Estimated by a model fitted to DFT

Within surrogate HSE06, a nearest-neighbor N_i–V_O pair in HfZrO4 (HZO) (space group Pc, No. 7) (an ordered alloy) (remark: shallow levels aren't counted) is found to have a (3+/+) charge transition level above the VBM of 1.95 eV.

A nearest-neighbor C_N–C_N pair in beta-silicon nitride (space group P63/m, No. 176) was studied in estimated HSE06 (remark: shallow levels aren't counted), where its (0/-) charge transition level above the VBM equals 2.59 eV.

A nearest-neighbor P_Mo–O_S pair in molybdenite (molybdenum disulfide) (space group P63/mmc, No. 194) was studied in ML-predicted HSE06 (remark: shallow levels aren't counted), where its (0/-) charge transition level above the VBM equals 0.24 eV.

Within ML-HSE06, a nearest-neighbor Ti_Ge–F_O pair in α-quartz germanium dioxide (space group P3121, No. 152) (remark: shallow levels aren't counted) is found to have a (+/-) charge transition level above the VBM of 4.29 eV.

In on B's site next to W on B's site in BN (space group F-43m) was studied in ML-HSE06 (remark: shallow levels aren't counted), where its (+/0) charge transition level above the VBM equals 4.21 eV.

A nearest-neighbor Ta_Y–Lu_Y pair in cubic yttrium oxide (space group Ia-3, No. 206) was studied in ML-estimated HSE06 (remark: shallow levels aren't counted), where its (2+/+) charge transition level above the VBM equals 4.41 eV.

P on Ga's site next to interstitial Li in beta-Ga2O3 (space group C2/m) was studied in ML-HSE06 (remark: shallow levels aren't counted), where its (3+/+) charge transition level above the VBM equals 3.22 eV.

Within estimated HSE06, a nearest-neighbor Li_Al–Al_N pair in wurtzite aluminum nitride (remark: shallow levels aren't counted) is found to have a (0/-) charge transition level above the VBM of 4.27 eV.

S on Ge's site next to interstitial Cr in diamond-cubic Ge (space group Fd-3m) was studied in ML-HSE06 (remark: shallow levels aren't counted), where its (2+/+) charge transition level above the VBM equals 0.13 eV.

Within surrogate HSE06, interstitial Cu next to interstitial N in rutile SnO2 (space group P42/mnm) (remark: shallow levels aren't counted) is found to have a (3+/2+) charge transition level above the VBM of 0.93 eV.

Within surrogate HSE06, a nearest-neighbor B_C–Ag_C pair in 4H-silicon carbide (remark: shallow levels aren't counted) is found to have a (-/2-) charge transition level above the VBM of 1.94 eV.

Within surrogate HSE06, a nearest-neighbor Cl_i–V_Ga pair in hexagonal gallium nitride (remark: shallow levels aren't counted) is found to have a (-/2-) charge transition level above the VBM of 1.98 eV.

Within ML-predicted HSE06, Cl on O's site next to interstitial vanadium (V, which isn't a vacancy) in rhombohedral LaAlO3 (space group R-3c) (remark: shallow levels aren't counted) is found to have a (5+/4+) charge transition level above the VBM of 0.89 eV.

Within ML-HSE06, a nearest-neighbor Mn_i–V_Ca pair in CaF2 (calcium fluoride) (space group Fm-3m, No. 225) (remark: shallow levels aren't counted) is found to have a (2-/3-) charge transition level above the VBM of 9.33 eV.

Within surrogate HSE06, a nearest-neighbor Ti_W–Ta_W pair in tungstenite (tungsten disulfide) (space group P63/mmc, No. 194) (remark: shallow levels aren't counted) is found to have a (-/2-) charge transition level above the VBM of 0.68 eV.

A nearest-neighbor Fe_Al–Cu_Al pair in zinc-blende aluminum arsenide was studied in ML-estimated HSE06 (remark: shallow levels aren't counted), where its (0/-) charge transition level above the VBM equals 0.41 eV.

Within ML-HSE06, a nearest-neighbor Y_Al–As_O pair in alpha-alumina (remark: shallow levels aren't counted) is found to have a (5+/4+) charge transition level above the VBM of 0.58 eV.

A nearest-neighbor Ta_Hf–B_Hf pair in o-hafnium oxide (space group Pca21, No. 29) was studied in ML-HSE06 (remark: shallow levels aren't counted), where its (0/-) charge transition level above the VBM equals 4.92 eV.

Within ML-estimated HSE06, Ga on O's site next to Si on Sc's site in cubic Sc2O3 (space group Ia-3) (remark: shallow levels aren't counted) is found to have a (2+/+) charge transition level above the VBM of 3 eV.

Within surrogate HSE06, a nearest-neighbor Si_In–Be_In pair in bixbyite indium oxide (space group Ia-3, No. 206) (remark: shallow levels aren't counted) is found to have a (2+/+) charge transition level above the VBM of 0.89 eV.

Within ML-estimated HSE06, Na on Sr's site next to interstitial Cr in tetragonal SrTiO3 (space group I4/mcm) (remark: shallow levels aren't counted) is found to have a (2+/+) charge transition level above the VBM of 1.75 eV.

Within estimated HSE06, a nearest-neighbor Cl_i–La_Ga pair in CuAu-type InGaAs2 (an ordered alloy) (remark: shallow levels aren't counted) is found to have a (+/-) charge transition level above the VBM of 0.41 eV.

O on P's site next to interstitial Li in zinc-blende GaP (space group F-43m) was studied in ML-estimated HSE06 (remark: shallow levels aren't counted), where its (2+/0) charge transition level above the VBM equals 0.82 eV.

A nearest-neighbor Mn_i–Fe_i pair in diamond cubic silicon was studied in estimated HSE06 (remark: shallow levels aren't counted), where its (2+/+) charge transition level above the VBM equals 0.34 eV.